1. BaSr2CaGe2O8 (P-3m1): ML-r²SCAN + spin-orbit coupling valence-band spin-splitting coefficient α 0.0000 eV Å
2. LiGaS$_2$ (Pna2$_1$, No. 33): ML-r²SCAN + spin-orbit coupling valence-band spin-splitting coefficient α 0.0754 eV Å
3. Ba7Ti2V4O21 (R-3m): ML-r²SCAN + spin-orbit coupling valence-band spin-splitting coefficient α 0.0000 eV Å
4. CuMoO$_4$ (I4$_1$cd, No. 110): ML-r²SCAN + spin-orbit coupling valence-band spin-splitting coefficient α 0.0736 eV Å